Learned estimates of DFT results for materials that may not exist (not first-principles results).

With ML-r²SCAN with HSE06 band edges, we obtain for substitutional Al on the Ti site in La2Ti2O7 (lanthanum dititanate) [P-1] (remark: further charges may be stable) a transition level above valence band (0/-1) of 1.2 eV.